Estimates, from a fitted model

Columns: ML-estimated modulus of compression [gigapascals]; ML-estimated enthalpy of formation [eV/atom]; ML-estimated atomic volume [Å^3]
Ti0.96W0.04C: 250, -0.96, 10.6
Nb0.25Re0.75O1.043: 270, -1.35, 11.7
Mn0.96Fe0.04CoSi: 150, -0.43, 12.2
Ce3S: 46, -1.12, 27
Hg2O4Ti: 80, -1.66, 13.8
AuF: 29, -0.55, 17.4
Er0.89Gd0.11VO4 [I41/amd]: 130, -3.19, 13.3
SOCl2: 6.5, -0.58, 25